Surrogate-model predictions

- alpha-Al2O3 [R-3c], Ca on Al's site next to interstitial Ni: ML-predicted hybrid DFT (HSE06) (remark: shallow levels aren't counted) transition level ε(3+/2+) measured from the VBM 0.38 eV
- tetragonal ZrO2 [P4_2/nmc, #137], He hopping between interstitial positions, q = 0: ML-predicted DFT (r2SCAN) migration barrier 1.2 eV
- MgO [Fm-3m], Ge migration by the interstitial mechanism, rock-salt, charge +4: ML-predicted DFT (r2SCAN) migration barrier 2.1 eV
- cubic BAs, defect pair of a Mo-on-B substitution and interstitial Fe: surrogate hybrid DFT (HSE06) (remark: shallow levels aren't counted) transition level ε(3+/2+) measured from the VBM 0.11 eV
- m-HfO2, defect pair of a Ti-on-Hf substitution and interstitial Fe: ML-predicted hybrid DFT (HSE06) E_b (positive = bound) for neutral defects 0.66 eV
- zinc-blende GaAs [F-43m, #216], defect pair of a Hf-on-Ga substitution and a Se-on-As substitution: ML-estimated hybrid DFT (HSE06) E_b (positive = bound) for Fermi level in the middle of the gap -0.35 eV
- alpha-GaN, defect pair of a N vacancy defect and a N vacancy defect: estimated hybrid DFT (HSE06) E_b (positive = bound) for Vac(N) (q = 0) + Vac(N) (q = +1) ⇌ (Vac(N)-Vac(N)) (q = +1) 0.46 eV
- CaF2 [Fm-3m], Cl on F's site next to Y on Ca's site: ML-hybrid DFT (HSE06) (remark: shallow levels aren't counted) transition level ε(2+/1+) measured from the VBM 1.26 eV
- Ge [Fd-3m], Sb migration by the vacancy mechanism, diamond-cubic, on Ge's site, paired with a vacancy of Ge, charge +1: ML-hybrid DFT (HSE06) migration barrier 0.91 eV
- beta-Ga2O3, defect pair of a La-on-Ga substitution and a Zr-on-Ga substitution: surrogate hybrid DFT (HSE06) E_b (positive = bound) for La(Ga) (q = +1) + Zr(Ga) (q = +1) ⇌ (La(Ga)-Zr(Ga)) (q = +2) -0.12 eV
- hexagonal La2O3 [P-3m1, #164], defect pair of a B-on-La substitution and an Y-on-La substitution: surrogate hybrid DFT (HSE06) (remark: shallow levels aren't counted) transition level ε(2+/1+) measured from the VBM 0.59 eV
- AlAs [F-43m], Au migration by the interstitial mechanism, zinc-blende, charge +1: surrogate DFT (r2SCAN) migration barrier 0.43 eV